# Estimates from a network trained on simulations for real and hypothetical materials (not simulated directly)

ML-r²SCAN run on ScSn2 (P6222) finished: absorptive part of the interband relative permittivity at 1.25 eV = 39
ML-r²SCAN run on Na2Hf5Cu (No. 139) finished: absorptive part of the interband relative permittivity at 1.25 eV = 30
ML-r²SCAN run on La4NiGa (No. 11) finished: absorptive part of the interband relative permittivity at 1.25 eV = 38
ML-r²SCAN run on Ca3Pd4Sn2 (No. 12) finished: absorptive part of the interband relative permittivity at 1.25 eV = 18